Compound & Space group & Theory & Remark & Highest-frequency Γ mode without LO–TO splitting [cm⁻¹] \\
\hline
C₆H₁₅ClN₃NaO₃ & P31c, no. 159 & ML-r2SCAN+rVV10 & without LO-TO splitting & 3484 \\
Tl₂CaTe₂ & C2/m, no. 12 & ML-DFT (r2SCAN) & without LO-TO splitting & 169 \\
ScTaO₄ & I4₁md, no. 109 & ML-hybrid DFT (HSE06) & without LO-TO splitting & 864 \\
Y₆Sc₂Cd₅SeS₁₆ & P1, no. 1 & ML-r2SCAN+rVV10 & without LO-TO splitting & 344 \\
Ho2WO6 & I41/acd & ML-DFT (r2SCAN) & without LO-TO splitting & 933 \\
CuIn₂GeO₆ & P1, no. 1 & ML-r2SCANh & without LO-TO splitting & 698 \\
Sr₂ZnGaSi₂As₅S & P1, no. 1 & ML-HSEsol & without LO-TO splitting & 470 \\
Zn7Hg7As4S15 & Pna21 & ML-r2SCAN+rVV10 & without LO-TO splitting & 381 \\
La₆ZrTe₂Ru & P4, no. 75 & ML-r2SCAN+rVV10 & without LO-TO splitting & 163 \\
CdNi(SO₄)₂ & C2/m, no. 12 & ML-r2SCAN+U & without LO-TO splitting & 1257 \\
Rh3Si & Fm-3m & ML-DFT (r2SCAN) & without LO-TO splitting & 288 \\
Ba9Pb16Zr8O25Se2S14 & I4/mmm & ML-DFT (r2SCAN) & without LO-TO splitting & 665 \\
NaLiSrMgF₆ & P2₁, no. 4 & ML-PBE0 & without LO-TO splitting & 553 \\
Sc₄As₂O₉ & Pbam, no. 55 & ML-DFT (r2SCAN) & without LO-TO splitting & 861 \\
Na5TlCo2Hf2V6O24 & C2 & ML-DFT (r2SCAN) & without LO-TO splitting & 944 \\
Zr₇Sb₄O₂₄ & Pmmm, no. 47 & ML-r2SCANh & without LO-TO splitting & 843 \\
Zn2CdWO6 & I-42m & ML-r2SCAN+rVV10 & without LO-TO splitting & 861 \\
Ra₉AlGa₂Sb₉ & Cmce, no. 64 & ML-r2SCAN+rVV10 & without LO-TO splitting & 266 \\
CdInAlSiAs₄ & Pc, no. 7 & ML-r2SCANh & without LO-TO splitting & 406 \\
Ca₄Lu₄Cl₉F₃ & P2₁/m, no. 11 & ML-r2SCAN+rVV10 & without LO-TO splitting & 378 \\
La₄Mg₃Al₂Te₁₂ & I-4, no. 82 & ML-r2SCAN+rVV10 & without LO-TO splitting & 330 \\
C₁₂H₁₆Br₂O₂ & P-1, no. 2 & ML-r2SCAN+rVV10 & without LO-TO splitting & 3191 \\
Mn₃Al₂Mg₃O₁₂ & Ia-3d, no. 230 & ML-r2SCAN+U & without LO-TO splitting & 829 \\
ordered Ti₀.₂₅Zr₀.₇₅O₂ & P4₃2₁2, no. 96 & ML-DFT (r2SCAN) & without LO-TO splitting & 793 \\